# ML estimates for possibly hypothetical materials (not simulated directly)

| formula | space group | system | theory | remark | result |
|---|---|---|---|---|---|
| Ba5Ga2Bi6 | Pbam | - | ML-r2SCAN+rVV10 | - | modulus of rigidity 19 GPa |
| two-layer PdSe | - | - | ML-r2SCAN+rVV10 | this method failed a lab check | W_sep 0.57 J/m² |
| VCa4P7O20 | Pmmn | - | ML-PBEsol+U | - | electronic dielectric constant 2.8 |
| VLaO4 | I41/amd | F dopant on an O site (F(O)), at the allowed chemical potentials that minimize its formation energy | ML-r2SCAN with HSE06 band edges | further charges may be stable | defect formation energy E^f for a mid-gap Fermi level -0.1 eV |